Machine-learning estimates, not calculations

Compound & Functional & Remark & Result \\
\hline
B2 YAg(111) grown on cubic PtSn2(110) & ML-estimated r2SCAN+rVV10 & - & work of separation (WoS) 2.17 J/m^2 \\
Pnma NiSi(001) on Pmc21 ScAlN2(110) [wurtzite (10-10)] & ML-estimated r2SCAN+rVV10 & this method failed a lab check: work of separation & work of separation (WoS) 3.15 J/m^2 \\
fluorite-type PrH2(110) grown on tetragonal Hf5Te4(110) & ML-estimated r2SCAN+rVV10 & - & work of separation (WoS) 1.1 J/m^2 \\
fcc Cu(100) grown on trigonal Rb2PtC2(10-10) & ML-estimated r2SCAN+rVV10 & this method failed a lab check: work of separation & work of separation (WoS) 0.52 J/m^2 \\
cubic SrCl2(111) grown on rhombohedral RbPrSe2(0001) & ML-estimated r2SCAN+rVV10 & - & work of separation (WoS) 0.19 J/m^2 \\
cubic MgPd(110) grown on hexagonal SrPd5(11-21) & ML-estimated r2SCAN+rVV10 & - & work of separation (WoS) 2.59 J/m^2 \\
Pnnm CrB4(101) on Fm-3m Rh(110) & ML-estimated r2SCAN+rVV10 & - & work of separation (WoS) 4.1 J/m^2 \\
cubic NiMnSb(100) grown on orthorhombic LaRh(010) & ML-estimated r2SCAN+rVV10 & - & work of separation (WoS) 2.82 J/m^2 \\
Im-3m K(100) on Fm-3m Ir2P(110) & ML-estimated r2SCAN+rVV10 & - & work of separation (WoS) 1.45 J/m^2 \\
Fdd2 Y3Ge5(010) on P63/mmc WS2(0001) & ML-estimated r2SCAN+rVV10 & this method failed a lab check: work of separation & work of separation (WoS) 0.51 J/m^2 \\
Cr(110) on a PtSi(210) substrate & ML-estimated r2SCAN+rVV10 & this method has passed no lab check, and failed one on pairs that react & interfacial cleavage energy 3.27 J/m^2 \\
Immm K2PtS2(011) on Cmce LaOS(201) & ML-estimated r2SCAN+rVV10 & - & work of separation (WoS) 0.55 J/m^2 \\
cubic AlAs(110) grown on trigonal CaMg2As2(10-11) & ML-estimated r2SCAN+rVV10 & - & work of separation (WoS) 0.52 J/m^2 \\
Fm-3m NdSb(100) on Fd-3m Ti2C(100) & ML-estimated r2SCAN+rVV10 & - & work of separation (WoS) 1.82 J/m^2 \\
cubic LuPd(100) grown on monoclinic LaNbO4(110) & ML-estimated r2SCAN+rVV10 & this method failed a lab check: work of separation & work of separation (WoS) 1.52 J/m^2 \\
cubic CsBr(110) grown on perovskite LaLuO3(100) & ML-estimated r2SCAN+rVV10 & - & work of separation (WoS) 0.68 J/m^2 \\